We note that Cs$_{4}$Si$_{4}$Ag$_{2}$S$_{5}$O$_{25}$ has an ML-estimated volume per atom of 16.5 Å³.
The ML-estimated volume per atom characteristic of Ba6Pr2Ti4O17 is 15.9 Å³.
In MnAl2H8 the ML-estimated average volume per atom is 9.6 Å³/atom at room temperature.
Similarly, the ML-estimated volume per atom of IrTiBaO6 is 14.71 Å³.
Hi all, just a reminder that the ML-estimated volume per atom of V$_{2}$Fe$_{3}$Ge$_{3}$O$_{12}$ (space group Ia$\bar{3}$d) is 10.60 Å³.
SrMnPF — ML-estimated atomic volume: 18.64 Å³
Room-temperature ML-estimated volume per atom of Ag8Be5B6O18: 10.83 Å^3
Specification: ML-estimated atomic volume of Mg$_{2}$In$_{2}$Se$_{3}$S$_{2}$ (P$\bar{3}$m1), 24.5 Å³/atom